# ML estimates for possibly hypothetical materials (not simulated directly)

Q: What does ML-r2SCAN give for Y7Sc7Mn2Co14Cu7 in I4/mmm?
A: The L* is 78.2.

Task: estimate the ML-r2SCAN result for BaCaAl6Sn8 in P21/c.
Answer: L* 84.4

Q: What does ML-r2SCAN give for La2Cu5P2 in P4/mmm?
A: The L* is 74.9.

Task: estimate the ML-r2SCAN result for YFeSb in Pnma.
Answer: L* 71.8

Q: What does ML-r2SCAN give for Sr2AgGa3Sn4 in P-4m2?
A: The L* is 81.1.

Q: What does ML-r2SCAN give for ScZrNO in R3m?
A: The L* is 83.1.

Q: What does ML-r2SCAN+rVV10 give for Y12Sn8As3Ru4Se8S3 in P3m1?
A: The L* is 69.2.

Q: What does ML-r2SCAN give for Ba21Zn7Cu12 in Pbam?
A: The L* is 78.9.